Surrogate-model predictions

According to ML-predicted HSE06, Be on Hf's site next to interstitial Mn in HfO2 (Pca21) (remark: shallow levels aren't counted) has a transition level ε(4-/5-) measured from the VBM of 6.07 eV.
According to ML-estimated HSE06, the B-Co pair (B(Si)–Co(i)) in sinoite (Si2N2O) (remark: shallow levels aren't counted) has a transition level ε(-/2-) measured from the VBM of 5.87 eV.
According to ML-predicted HSE06, the Cl-P pair (Cl(O)–P(Al)) in alpha-Al2O3 (remark: shallow levels aren't counted) has a transition level ε(+/-) measured from the VBM of 5.52 eV.
According to ML-estimated HSE06, the Fe-Mg pair (Fe(Al)–Mg(Al)) in AlN (remark: shallow levels aren't counted) has a transition level ε(+/0) measured from the VBM of 0.17 eV.
According to estimated HSE06, S on Si's site next to interstitial Co in diamond cubic Si (Fd-3m) (remark: shallow levels aren't counted) has a transition level ε(+/0) measured from the VBM of 1.01 eV.
According to ML-HSE06, Hf on Zr's site next to interstitial Cl in monoclinic ZrO2 (P21/c) (remark: shallow levels aren't counted) has a transition level ε(0/-) measured from the VBM of 3.55 eV.
According to estimated HSE06, the C-Cu pair (C(i)–Cu(i)) in 4H-SiC (remark: shallow levels aren't counted) has a transition level ε(2+/+) measured from the VBM of 0.68 eV.